{"compound": "In₂S₆Zn₃", "space_group": "R3", "method": "ML-r²SCAN", "shear-wave speed c_s [km/s]": 2.45}
{"compound": "CuO₃S", "space_group": "P1̄", "method": "ML-r2SCAN+rVV10", "shear-wave speed c_s [km/s]": 2.22}
{"compound": "O₁₄SW₄Y₂", "space_group": "P1̄", "method": "ML-r²SCAN", "shear-wave speed c_s [km/s]": 2.32}
{"compound": "La3IrI3", "space_group": "I4132", "method": "ML-r2SCAN+rVV10", "shear-wave speed c_s [km/s]": 1.44}
{"compound": "Ru₃Si₂", "space_group": "P4/mbm", "method": "ML-r²SCAN", "shear-wave speed c_s [km/s]": 3.62}
{"compound": "CaI2", "space_group": "R-3m", "method": "ML-r2SCAN+U+rVV10", "shear-wave speed c_s [km/s]": 1.37}
{"compound": "CoSi₂Y₃Zn₃", "space_group": "P6̄2m", "method": "ML-r²SCAN", "shear-wave speed c_s [km/s]": 3.12}
{"compound": "MnSc₂V₃", "space_group": "P4/mmm", "method": "ML-r²SCAN", "shear-wave speed c_s [km/s]": 3.25}
{"compound": "Ni9Ga2As", "space_group": "P4/mmm", "method": "ML-r²SCAN", "shear-wave speed c_s [km/s]": 3.20}
{"compound": "AgCu₂GaS₄", "space_group": "I4̄2m", "method": "ML-r²SCAN", "shear-wave speed c_s [km/s]": 1.91}
{"compound": "GaNbO₄", "space_group": "Pnc2", "method": "ML-r²SCAN", "shear-wave speed c_s [km/s]": 3.53}
{"compound": "Al₂GaSr₃Zn", "space_group": "I4/mmm", "method": "ML-r²SCAN", "shear-wave speed c_s [km/s]": 2.47}